Machine-learning estimates for possibly hypothetical materials (not first-principles results)

With ML-r2SCAN+rVV10, we obtain for GeTe₆Y₂Zr (Fdd2) (temp. 300 K) a median mean free path of heat carriers of 22.7 nm. With ML-r2SCAN, we obtain for InLu₂S₉Y₃ (Cm) (temp. 300 K) a median mean free path of heat carriers of 58 nm. With ML-r2SCAN, we obtain for ordered Ba₀.₅Ca₀.₅TiO₃ (Amm2) (temp. 300 K) a median mean free path of heat carriers of 17.5 nm. With ML-r2SCAN+rVV10, we obtain for Pr2PtS5 (Pbam) (at 300 K) a median mean free path of heat carriers of 21.6 nm. With ML-r2SCAN+U, we obtain for Li₂O₂Zn (P3̄m1) (temp. 300 K) a median mean free path of heat carriers of 17.3 nm. With ML-r2SCAN+U, we obtain for BeCr₂GeS₆ (R3) (temp. 300 K) a median mean free path of heat carriers of 108 nm. With ML-r2SCAN, we obtain for AlKLa₂Se₅ (I4/mcm) (temp. 300 K) a median mean free path of heat carriers of 9.8 nm. Calculations on BeCsSb (P4/nmm) (temp. 300 K) with ML-r2SCAN+rVV10 yield a median mean free path of heat carriers of 19.4 nm. With ML-r2SCAN, we obtain for Na₃O₈RhSi₂Zn (P2₁2₁2) (temp. 300 K) a median mean free path of heat carriers of 34.7 nm. Calculations on Na2C2O4 (P21/c) (at 300 K) with ML-r2SCAN yield a median mean free path of heat carriers of 7.9 nm. Calculations on Ca₂Hf₃Mn₄O₂₀Sn₂ (C2/c) (temp. 300 K) with ML-r2SCAN+U yield a median mean free path of heat carriers of 38 nm. Calculations on Ge3ZrO8 (I-42m) (at 300 K) with ML-r2SCAN yield a median mean free path of heat carriers of 25.1 nm. Calculations on Ca₂CuO₇Si₂ (P4̄2₁m) (temp. 300 K) with ML-r2SCAN yield a median mean free path of heat carriers of 3.17 nm. With ML-r2SCAN+rVV10, we obtain for Lu₂Se₄Zn (Fd3̄m) (temp. 300 K) a median mean free path of heat carriers of 108 nm. Calculations on Ba₂MgN₄W (Fddd) (temp. 300 K) with ML-r2SCAN yield a median mean free path of heat carriers of 4.8 nm. Calculations on NiO₄Sr₃ (R3̄) (temp. 300 K) with ML-r2SCAN+U yield a median mean free path of heat carriers of 34.1 nm.